These calculated values have been blurred a little, so none is exact

Within approximate HSE06, a complex of a Sc atom occupying a Hf site and Zr at a Hf site in HfO2 in Pca21 is found to have a ε(+1/0) − E_V of 0.82 eV.
The nearest-neighbour configuration of a vacancy left by a missing Hf atom and a vacancy left by a missing O atom in HfZrO4 in Pc (an ordered alloy) was studied in approximate HSE06, where its position of the -2/-3 level above the VBM equals 5.2 eV.
Calcium on the lanthanum site paired with an oxygen vacancy in rhombohedral LaAlO3 was studied in approximate HSE06, where its transition level above valence band (+1/0) equals 4.13 eV.
Within approximate HSE06, a nearest-neighbor pair of substitutional C on the Si sublattice and C at a Si site in α-quartz SiO2 in P3221 (remark: the host may rearrange around C_Si–C_Si(-1); the host may rearrange around C_Si–C_Si(-2); some electrons of C_Si–C_Si(-2) may be the host's own) is found to have a location of ε(-1/-2) above the valence band edge of 6.92 eV.
Within approximate HSE06, a N interstitial in wurtzite GaN is found to have a location of ε(+3/+2) above the valence band edge of 0.15 eV.
Substitutional Ca on the Y sublattice paired with substitutional Ge on the Y sublattice in bixbyite Y2O3 was studied in approximate HSE06 (remark: some electrons of Ca_Y–Ge_Y(-3) may be the host's own), where its position of the -2/-3 level above the VBM equals 5.69 eV.
The P-on-Si substitution paired with H at an interstitial site at nearest-neighbour distance in zircon-type ZrSiO4 was studied in approximate HSE06, where its transition level above valence band (0/-2) equals 5.68 eV.
The first-neighbour pair formed by substitutional Sc on the Ti site and one Sc atom in place of a host Ti atom in tetragonal SrTiO3 in I4/mcm was studied in approximate HSE06 (remark: sensitive to the host's soft mode; the perfect host can distort, which the reference lacks), where its 0/-2 charge-state transition energy above the VBM equals 0.6 eV.
S at a C site beside substitutional N on the C sublattice in 4H-SiC was studied in approximate HSE06, where its transition level above valence band (+1/0) equals 2.81 eV.
Within approximate HSE06, S in place of one Ge atom next to substitutional Sn on the Ge sublattice in diamond-cubic Ge is found to have a transition level above valence band (+2/+1) of 0.19 eV.
The nearest-neighbour configuration of Zr on the Al sublattice and the Si-on-Al substitution in α-Al2O3 was studied in approximate HSE06, where its +2/0 thermodynamic level (from VBM) equals 5.43 eV.
Within approximate HSE06, C on O's site next to Ti on Ga's site in beta-Ga2O3 is found to have a location of ε(+1/-1) above the valence band edge of 2.63 eV.
A vacancy left by a missing O atom with a single Ge atom replacing La as its nearest neighbour in hexagonal La2O3 was studied in approximate HSE06, where its (-1/-3) level measured from the valence band maximum equals 4.73 eV.
A vacant O site with a single Ge atom replacing Zr as its nearest neighbour in monoclinic ZrO2 was studied in approximate HSE06, where its ε(+2/0) referenced to the valence band edge equals 2.91 eV.
Al substituting for Zn and the Al-on-Zn substitution on neighbouring sites in zinc-blende ZnSe was studied in approximate HSE06 (remark: at or just beyond a band edge in HSE06), where its +2/0 thermodynamic level (from VBM) equals 2.66 eV.
N on O's site next to Sb on Sn's site in cassiterite (SnO2) was studied in approximate HSE06, where its energy of the +1/0 transition above the valence band top equals 1.86 eV.
An extra F atom between lattice sites and Y substituting for Ca on neighbouring sites in CaF2 in Fm-3m was studied in approximate HSE06 (remark: the host may rearrange around Y_Ca–F_i(-1)), where its thermodynamic charge transition level (0/-1) from the valence band equals 9.09 eV.
Within approximate HSE06, the Si_Al-N_i pair in wurtzite AlN in P63mc is found to have a thermodynamic +1/0 level above the valence band of 1.4 eV.
Zn on Si's site next to interstitial H in c-Si was studied in approximate HSE06 (remark: at or just beyond a band edge in HSE06), where its E(+1/0) − E_VBM equals -0.22 eV.
The C_N-O_N complex in cubic BN was studied in approximate HSE06 (remark: at or just beyond a band edge in HSE06), where its thermodynamic charge transition level (0/-2) from the valence band equals 5.89 eV.